Estimates, from a fitted model

# ML-estimated bulk modulus [GPa]; ML-estimated Debye temperature Θ_D [K]; ML-estimated polycrystalline shear modulus [GPa]; ML-estimated melting point [kelvin]
Ta3W5: 269 328 115 3284
LaMn<sub>0.29</sub>Ga<sub>0.71</sub>O<sub>3</sub>: 164 442 71 1918
KAlGeO<sub>4</sub>: 53 408 29.2 1519
La<sub>2</sub>Hf<sub>2</sub>Si<sub>2</sub>O<sub>11</sub>: 138 446 65 2226
Mo<sub>17</sub>Si<sub>31</sub>: 209 759 184 2311
Lu<sub>0.22</sub>Gd<sub>0.78</sub>VO<sub>4</sub>: 127 396 48.6 1946
TmSi2Ru3: 201 405 93 2138
Cu0.5Ge0.96Si0.04Pb1.75S4: 39.0 204 18.7 1040
LaPbIO<sub>2</sub>: 41.7 182 21.7 1494
KCl<sub>0.37</sub>Br<sub>0.63</sub>: 16.7 188 8.4 968
Rb<sub>2</sub>CrTe<sub>4</sub>: 14.1 121 6.5 824
Mg2Ti2SiSn2: 80 352 53 1375
KCr(TeS3)2: 23.1 206 12.9 818
YbPO3 [R-3c]: 105 390 47.6 1622
CuSbTeO: 68 203 20.4 975
monoclinic CsH<sub>4</sub>Mn [No. 14]: 16.5 215 9.9 696